Output of a DFT surrogate for real and hypothetical materials.

Calculations on La2Pd2FePt [P-6m2] with ML-r²SCAN yield an imaginary dielectric function ε2 (interband only) at 0.75 eV of 38.7.

With ML-r2SCAN+rVV10, we obtain for MgSnSbP [Cc, no. 9] a DOS-weighted average phonon frequency ωav of 184 cm-1.

Calculations on Ge14H16Cl2N2O6 [P-1, no. 2] with ML-r2SCAN+rVV10 shifted to the HSE06 gap yield a birefringence value (Δn) at λ = 589 nm of 0.177.

With ML-r²SCAN, we obtain for NbSc2Ga9 [P4/mmm] an imaginary dielectric function ε2 (interband only) at 3 eV of 17.6.